These calculated values have been blurred a little, so none is exact

α-quartz SiO2 (P3221), complex of a F atom occupying an O site and Mg replacing a Si atom
functional: approximate HSE06
remark: the host may rearrange around F_O–Mg_Si(+2); the host may rearrange around F_O–Mg_Si(+1)
ε(+2/+1) above the valence band maximum: 0.71 eV

zinc-blende InP, Cd on In's site next to Zn on In's site
functional: approximate HSE06
remark: Cd_In–Zn_In(-1) may not be converged
transition level above valence band (-1/-2): -0.22 eV

4H-SiC, single S atom replacing C with P on the Si sublattice as its nearest neighbour
functional: approximate HSE06
+2/+1 level relative to the VBM: 1.69 eV

rutile SnO2, carbon replacing an oxygen atom
functional: approximate HSE06
remark: C_O(+6) may not be converged; C_O(+4) may not be converged; the host may rearrange around C_O(+4); the host may rearrange around C_O(+6)
transition level above valence band (+6/+4): 1.05 eV

corundum (Al2O3), C_O-Si_Al complex
functional: approximate HSE06
transition level above valence band (+2/+1): 2.24 eV

HfO2 (Pca21), F substituting for O adjacent to C at a site normally held by O
functional: approximate HSE06
thermodynamic -1/-3 level above the valence band: 4.99 eV

diamond cubic Si (Fd-3m), arsenic replacing a silicon atom paired with a nickel atom at an interstitial site
functional: approximate HSE06
remark: As_Si–Ni_i(0) is lower with its parts further apart
ε(+1/0) − E_V: 1.19 eV

diamond, complex of an O_C substitution and Sn at a C site
functional: approximate HSE06
energy of the +1/0 transition above the valence band top: 1.75 eV

hexagonal GaN, complex of a B atom occupying a Ga site and a Ga vacancy
functional: approximate HSE06
remark: B_Ga–v_Ga can rearrange into a lower defect
-2/-3 charge-state transition energy above the VBM: 2.13 eV

wurtzite AlN, complex of scandium at an aluminum site and a missing nitrogen atom
functional: approximate HSE06
-1/-2 ionization level above the VBM: 5.26 eV

InGaZnO4 (P2/m), nearest-neighbor pair of an O vacancy and a vacancy on the O site, an ordered alloy
functional: approximate HSE06
remark: v_O–v_O(+4) may not be converged
(+4/+2) level measured from the valence band maximum: 1.6 eV

argutite (GeO2), Ga on Ge's site next to a vacancy of O
functional: approximate HSE06
transition level above valence band (+1/-1): 3.2 eV

baddeleyite (ZrO2), Ca at a Zr site beside C in place of one O atom
functional: approximate HSE06
remark: the host may rearrange around C_O–Ca_Zr(+2); the host may rearrange around C_O–Ca_Zr(+1)
E(+2/+1) − E_VBM: 2.99 eV

litharge-type SnO, first-neighbour pair formed by the O monovacancy and Y on the Sn sublattice
functional: approximate HSE06
remark: Y_Sn–v_O(+3) has rearranged away from the named sites; Y_Sn–v_O(+1) has rearranged away from the named sites
energy of the +3/+1 transition above the valence band top: -0.29 eV

h-BN (P63/mmc), C_N substitution paired with C substituting for N
functional: approximate HSE06
+1/0 level relative to the VBM: 0.09 eV

Hf0.5Zr0.5O2 in hafnia's polar orthorhombic form, with Hf and Zr in alternate (001) planes, gallium at a hafnium site next to a N_O substitution
functional: approximate HSE06
remark: Ga_Hf–N_O(-4) can rearrange into a lower defect; some electrons of Ga_Hf–N_O(-4) may be the host's own; the host may rearrange around Ga_Hf–N_O(-4)
thermodynamic charge transition level (-2/-4) from the valence band: 5.46 eV